Machine-learning estimates, not calculations

compound & symmetry & case & functional & remark & result \\
\hline
fcc Ir & Fm-3m & diffusion of the Cd_Ir-V_Ir complex & ML-predicted r2SCAN meta-GGA & - & migration barrier 2.51 eV \\
B3 AlAs & - & pair made of a vacancy on the arsenic sublattice and the hydrogen interstitial & ML-HSE06 hybrid DFT & - & E_b for neutral defects (energy released on pairing) 2.81 eV \\
bixbyite Y2O3 & Ia-3 & diffusion of the Lu_Y-V_Y complex, triply negative & estimated HSE06 hybrid DFT & - & migration barrier 2.89 eV \\
tetragonal HfSiO4 & I4_1/amd & pair made of gallium incorporated on the hafnium sublattice and nitrogen incorporated on the oxygen sublattice & ML-estimated HSE06 hybrid DFT & - & E_b for (Ga_Hf-N_O)′ formed from Ga_Hf′ + N_O^{×} (energy released on pairing) 0.45 eV \\
monoclinic HfO2 & P21/c & Be on Hf's site next to Lu on Hf's site & estimated HSE06 hybrid DFT & - & E_b for neutral defects (energy released on pairing) 1.33 eV \\
SiGe & F-43m & Y migration by the interstitial mechanism, ordered zinc-blende, charge +1 & ML-estimated r2SCAN meta-GGA & - & migration barrier 1.81 eV \\
zinc blende InP & F-43m & interstitial manganese diffusion, net charge 0 & ML-predicted HSE06 hybrid DFT & - & migration barrier 0.63 eV \\
YF3 & Pnma & Au migration by the interstitial mechanism, orthorhombic, charge +3 & surrogate HSE06 hybrid DFT & - & migration barrier 2.02 eV \\
monoclinic InGaZnO4 & P2/m & pair made of phosphorus incorporated on the gallium sublattice and tungsten incorporated on the zinc sublattice, an ordered alloy & surrogate HSE06 hybrid DFT & - & E_b for (P_Ga-W_Zn)^{•••} formed from P_Ga^{••} + W_Zn^{•} (energy released on pairing) -0.37 eV \\
α-BeO & - & pair made of strontium incorporated on the beryllium sublattice and the chlorine interstitial & estimated HSE06 hybrid DFT & shallow levels aren't counted & (0/+) level's depth below the conduction band minimum 4.54 eV \\
zinc-blende GaAs & F-43m & Ti on Ga's site next to interstitial Cr & estimated HSE06 hybrid DFT & shallow levels aren't counted & (0/+) level relative to the valence band maximum 1.03 eV \\
2H-WSe2 & - & pair made of aluminum incorporated on the tungsten sublattice and a vacancy on the selenium sublattice & ML-HSE06 hybrid DFT & shallow levels aren't counted & (3-/2-) level's depth below the conduction band minimum 0.35 eV \\